Rough figures, taken from calculations and perturbed at random

| formula | space group | case | theory | remark | result |
|---|---|---|---|---|---|
| SiGe, ordered as zinc blende (the real alloy is random) | - | K interstitial [+1] | approximate r2SCAN | - | energy barrier for diffusion (excluding formation) (in all three dimensions) 1.51 eV |
| TiO2 | I41/amd | mobile interstitial F carrying total charge -1, anatase | approximate r2SCAN | - | migration energy (in all three dimensions) 0.41 eV |
| TaN | P-6m2 | P migration by the vacancy mechanism, WC-type, on N's site, paired with a vacancy of N | approximate r2SCAN | - | hopping barrier for long-range diffusion (within the (0 0 1) plane) 5.11 eV |
| YF3 | Pnma | Au migration by the interstitial mechanism, orthorhombic, charge -1 | approximate r2SCAN | - | migration enthalpy (in all three dimensions) 0.44 eV |
| fcc Al | - | Cr(Al) diffusing via V(Al) | approximate r2SCAN | The lowest form has the vacancy as far from the guest as the definition allows, so they may repel, and be kept together only by the definition | long-range migration barrier (in all three dimensions) 1.49 eV |
| hcp Ru | - | Sn on Ru moving with a neighbouring V_Ru | approximate r2SCAN | - | rate-limiting migration barrier (at least along [1 0 0]) 2.61 eV |
| Sc2O3 | Ia-3 | Ga(i)^+3, bixbyite | approximate HSE06 | - | long-range migration barrier (in all three dimensions) 1.32 eV |
| bulk hexagonal BN | - | 0 state of diffusing C interstitials, unpaired electrons: 2 | approximate HSE06 | - | migration energy (within the (0 0 1) plane) 1.23 eV |